Estimates, from a fitted model

For each compound: ML-estimated enthalpy of formation [eV/atom]; ML-estimated bulk modulus [GPa]; ML-estimated melting point [K]
As6O11 = -1.4 27 639
KYO2 (potassium yttrium oxide) = -3.1 80 2234
Rb3AuSe2 (rubidium gold selenide) = -1.1 16 952
Cs2PtS2 (cesium platinum sulfide) = -1.1 36 1145
Cs2Sb3Se3I5 = -0.68 14 741
TaPO4 = -2.8 78 1430
antimony pentafluoride = -2.3 14 374
Ba-Cd compound BaCd13 = -0.12 46 759
RuN3 (ruthenium nitride) = 0.52 120 884
Co-Cu compound Co2Cu3 = 0.07 150 1296
Mg-Ni compound Mg3Ni = -0.10 57 1017
Cs0.75Rb0.25I (cesium rubidium iodide) = -1.8 13 855
Mg-Cu compound MgCu = -0.10 69 1020
Ho2Mo3Se3S6 = -1.3 66 1526
Y-Ga compound Y6Ga23 (Fm-3m) = -0.49 74 1037
Sm6Mg3ZnSe3O10 = -3.1 110 1912
Na6Ho4Sn2Se13 (sodium holmium tin selenide) = -1.5 35 1277
Eu2Te3 (europium telluride) = -1.6 42 1526
Sc2CBr2 = -1.6 46 1463
Sb1.8573Ta0.0978As0.027O3 (R-3c) = -1.5 37 990
La2Si3H18 = -0.16 32 668
Ga-Mn compound Ga3Mn = -0.17 90 950
FeO0.798S0.532 = -1.2 79 1340
RbZn2O2 (rubidium zinc oxide) = -1.6 66 1361